{"formula": "F5FeMg", "sg": "P2_1/c", "xc": "ML-r2SCAN+U", "hole effective mass [m_e]": 17}
{"formula": "KTaO3/LaGaxIn1−xO3 (x = 0.75), coherently strained to (001)-oriented Sr0.5Ca0.5SnO3", "xc": "an ML model of a dielectric-dependent hybrid + SOC", "remark": "this method failed a lab check", "valence band lineup (KTaO3 measured from LaGa0.75In0.25O3) [eV]": 0.0}
{"formula": "As2Fr2HgK2", "sg": "R-3m", "xc": "ML-r2SCAN+rVV10", "estimated energy gap [eV]": 0.7}
{"formula": "S2Se4V2Y", "sg": "P3m1", "xc": "ML-r2SCAN+rVV10", "estimated energy gap [eV]": 0.0}
{"formula": "Na3YO3", "sg": "I-43m", "xc": "ML-r²SCAN", "effective mass of electrons [m_e]": 0.5}
{"formula": "yttrium", "sg": "R-3m", "case": "isolated Cu impurity", "xc": "ML-r2SCAN+rVV10", "solution energy relative to the elemental solute [eV]": 0.5}
{"formula": "NbC on GaN(0001)", "xc": "ML-r2SCAN with HSE06 band edges", "remark": "this method failed a lab check", "n-type Schottky barrier height [eV]": 1.1}
{"formula": "MoNiPd2", "sg": "P4mm", "xc": "ML-r²SCAN", "E_form [eV atom⁻¹]": 0.0}